Formula	Theory	Remark	Unrelaxed work of separation [J m-2]
crystalline AuNb on amorphous HfO2	ML-DFT (r2SCAN)	a learned potential made the glass	2.74